Rough figures, taken from calculations and perturbed at random.

The table lists the approximate HSE06 metastable transition level ε(+1/0) measured from the VBM for a B–C defect pair (B_Al–C_N) in AlN as about 1.12 eV.
This section concerns C on O's site next to Zr on Ga's site in β-Ga2O3 (C2/m), whose metastable transition level ε(0/-1) measured from the VBM in approximate HSE06 is about 2.75 eV.
For a system consisting of a C–Sc defect pair (C_O–Sc_Zr) in monoclinic O2Zr (P21/c), the approximate HSE06 metastable transition level ε(0/-1) measured from the VBM is about 3.3 eV.
As for a C–vacancy defect pair (C_Al–V_O) in sapphire (Al2O3) (remark: C_Al–v_O(-2) can rearrange into a lower defect; C_Al–v_O can rearrange into a lower defect), the metastable transition level ε(-2/-3) measured from the VBM with approximate HSE06 comes out at about 7.40 eV.
The approximate HSE06 data give the metastable transition level ε(+2/+1) measured from the VBM for a S–Li defect pair (S_O–Li_i) in baddeleyite-type HfO2 (remark: a level of S_O–Li_i may be missing) as about 1.61 eV.
We report the approximate r2SCAN metastable transition level ε(-2/-3) measured from the VBM for Zn on In's site next to a vacancy of In in zinc-blende InP (F-43m) (remark: Zn_In–v_In can rearrange into a lower defect) as about 0.65 eV.
